Rough figures, taken from calculations and perturbed at random

approximate HSE06 run on monoclinic HfO2, Lu_Hf-Si_Hf pair finished: energy gain upon Lu_Hf(-1) + Si_Hf(0) → Lu_Hf–Si_Hf(-1) = 1.01 eV